# Surrogate-model predictions (not calculations)

crystal & symmetry & system & functional & result \\
\hline
CaAs2N4 & Fddd & at 300 K & ML-r2SCAN & lattice thermal conductivity without isotope scattering 7.5 W/(m·K) \\
GeGa$_{2}$SeS$_{3}$ & P1 & calculated at 300 K & ML-r2SCAN & lattice thermal conductivity without isotope scattering 5.4 W/(m·K) \\
CaSnH4C2N4 & Pna21 & - & ML-r²SCAN+rVV10 & lattice contribution to the thermal conductivity at 300 K (directional average, single isotope per element, r2SCAN + BTE) 1.26 W/(m·K) \\
MgSc$_{2}$SeO$_{6}$ & C2/c & calculated at 300 K & ML-r2SCAN & lattice thermal conductivity without isotope scattering 6.5 W/(m·K) \\
MgB6O4N4 & C2/c & temperature: 300 & ML-r2SCAN & lattice contribution to the thermal conductivity at 300 K (directional average, single isotope per element, r2SCAN + BTE) 27.3 W/(m·K) \\
AgAuGa$_{2}$Te$_{2}$S$_{2}$ & C2 & - & ML-r²SCAN+rVV10 & lattice contribution to the thermal conductivity at 300 K (directional average, single isotope per element, r2SCAN + BTE) 0.39 W/(m·K) \\
KGd$_{3}$MgHfO$_{8}$ & P3 & calculated at 300 K & ML-r2SCAN & lattice thermal conductivity without isotope scattering 3.5 W/(m·K) \\
NaYAg$_{3}$Sc$_{3}$Se$_{8}$ & R$\bar{3}$m & calculated at 300 K & ML-r2SCAN & lattice thermal conductivity without isotope scattering 0.84 W/(m·K) \\
CsAs$_{5}$Pb$_{2}$S$_{2}$O$_{8}$ & Pbcm & calculated at 300 K & ML-r2SCAN & lattice thermal conductivity without isotope scattering 0.61 W/(m·K) \\
Sr$_{2}$Se$_{3}$ & P$\bar{1}$ & calculated at 300 K & ML-r²SCAN+rVV10 & lattice thermal conductivity without isotope scattering 1.47 W/(m·K) \\
Cu$_{2}$Ni$_{2}$O$_{5}$ & Pnnm & calculated at 300 K & ML-r²SCAN+U & lattice thermal conductivity without isotope scattering 15.1 W/(m·K) \\
La$_{2}$Al$_{3}$In$_{3}$Te$_{12}$ & P$\bar{1}$ & calculated at 300 K & ML-r²SCAN+rVV10 & lattice thermal conductivity without isotope scattering 0.67 W/(m·K) \\
Rb4Gd8Cu4SeS12O3 & P1 & temperature: 300 & ML-r2SCAN & lattice contribution to the thermal conductivity at 300 K (directional average, single isotope per element, r2SCAN + BTE) 1.30 W/(m·K) \\
Mg3SO6 & C2 & at 300 K & ML-r2SCAN & lattice thermal conductivity without isotope scattering 7.8 W/(m·K) \\
MgV$_{2}$O$_{5}$ & Cmcm & calculated at 300 K & ML-r²SCAN+U & lattice thermal conductivity without isotope scattering 6.4 W/(m·K) \\
Sr$_{2}$ZnS$_{3}$ & Pnma & calculated at 300 K & ML-r²SCAN+rVV10 & lattice thermal conductivity without isotope scattering 2.35 W/(m·K) \\
RbTe$_{4}$Se$_{2}$ & P1 & - & ML-r²SCAN+rVV10 & lattice contribution to the thermal conductivity at 300 K (directional average, single isotope per element, r2SCAN + BTE) 0.286 W/(m·K) \\
CaV$_{2}$O(PO$_{4}$)$_{2}$ & Pnma & calculated at 300 K & ML-r²SCAN+U & lattice thermal conductivity without isotope scattering 1.86 W/(m·K) \\
Rb$_{4}$PbO$_{4}$ & P$\bar{1}$ & calculated at 300 K & ML-r2SCAN & lattice thermal conductivity without isotope scattering 0.77 W/(m·K) \\
TiMn$_{2}$W$_{6}$O$_{18}$ & Pmn2$_{1}$ & - & ML-r2SCAN & lattice contribution to the thermal conductivity at 300 K (directional average, single isotope per element, r2SCAN + BTE) 6.7 W/(m·K) \\
AgCuZrSe$_{3}$ & Cmcm & temperature: 300 & ML-r²SCAN+rVV10 & lattice contribution to the thermal conductivity at 300 K (directional average, single isotope per element, r2SCAN + BTE) 1.23 W/(m·K) \\
WB$_{2}$S$_{4}$ & R$\bar{3}$m & - & ML-r²SCAN+rVV10 & lattice contribution to the thermal conductivity at 300 K (directional average, single isotope per element, r2SCAN + BTE) 149 W/(m·K) \\
manganese gallium selenide (MnGa$_{2}$Se$_{4}$) & I$\bar{4}$2m & temperature: 300 & ML-r2SCAN & lattice contribution to the thermal conductivity at 300 K (directional average, single isotope per element, r2SCAN + BTE) 9.1 W/(m·K) \\
Eu(TeO$_{3}$)Cl & Pnma & calculated at 300 K & ML-r2SCAN & lattice thermal conductivity without isotope scattering 1.21 W/(m·K) \\